ML estimates for materials that may not exist:

According to ML-r²SCAN, the (010) surface of SnBiPS [Pmn21] has a surface energy of 0.16 J/m².
At the ML-r2SCAN+rVV10 level, Rb6Ge2Se7 [P2_12_12_1] shows a formation energy of -1.12 eV per atom.